# A fitted model's guesses for materials that may not exist (not first-principles results)

With ML-r²SCAN, we obtain for v$_{Sr}^{0}$ in orthorhombic Sr$_{2}$Rh$_{2}$Cu (space group Immm) (in the strontium-rich limit) an E$_{form}$ of 2.26 eV.